Neural-network predictions for possibly hypothetical materials:

formula  symmetry  theory  elastic constant C11 [GPa]
FeGe4Zn3  P4/mmm  ML-r2SCAN meta-GGA  137